Crystal & Space group & Case & Functional & Remark & Result \\
\hline
SrIr$_3$Sn$_2$ & P6/mmm, #191 & single Ir ↔ Sr site swap, charge: 0 & ML-DFT (r2SCAN) & - & site-exchange energy for two neighboring atoms 4.56 eV \\
ThC$_2$O$_6$ & C2/m, #12 & F$_\text{O}$ defect & an ML model of the study of a defect (r2SCAN, against HSE06's band edges, with one trapped carrier's self-interaction removed) & further charges may be stable & defect formation energy (DFE) with E$_F$ at the center of the band gap, under defect-favoring growth conditions 1.78 eV \\
C$_{24}$H$_{12}$Br$_2$O$_6$(1-11) slab & P-1, #2 & - & ML-DFT (r2SCAN) & - & ionization energy 5.81 eV \\
SiGe (Ge fraction 0.3125)–In$_{0.1875}$Al$_{0.25}$Ga$_{0.5625}$As heterointerface, coherently strained to (001)-oriented GaAs & - & - & ML-HSE06 + SOC & this method failed a lab check & hole barrier from Si$_{0.6875}$Ge$_{0.3125}$ into In$_{0.1875}$Al$_{0.25}$Ga$_{0.5625}$As 0.15 eV \\
Al$_{0.56}$Si$_{0.29}$Sr$_{0.15}$O$_{1.57}$ glass & - & - & ML-r2SCAN+rVV10 & a learned potential made the glass & formation energy per atom (E$_{form}$) -3.18 eV per atom \\
Na$_3$Si$_2$AgHg$_2$O$_8$ & I-42m, #121 & - & ML-DFT (r2SCAN) & - & high-frequency dielectric constant ε$_∞$ 3.65 \\
YCu2Zn2 & I4/mmm & (105) surface & ML-RPBE & - & RPBE adsorption energy of H -0.34 eV \\
V$_4$CoNi & P4/mcc, #124 & - & ML-DFT (r2SCAN) & - & estimated bandgap energy 0.00 eV \\
Mg$_2$Cd$_4$Sn$_3$ & Immm, #71 & - & ML-r2SCAN+rVV10 & - & bulk modulus 50.9 GPa \\
Ca$_6$Pt$_3$Mg & P2$_1$/m, #11 & single Pt ↔ Mg site swap, charge: 0 & ML-DFT (r2SCAN) & - & site-exchange energy for two neighboring atoms 0.75 eV \\
amorphous Si46Mg29Al25 oxide & - & - & an ML model of a learned potential & - & dens. 2.56 g/cm3 \\
ML HfSe$_2$ in contact with NbSe$_2$ & - & - & ML-r2SCAN+rVV10 with HSE06 band edges & this method failed a lab check & n-type SBH 0.88 eV \\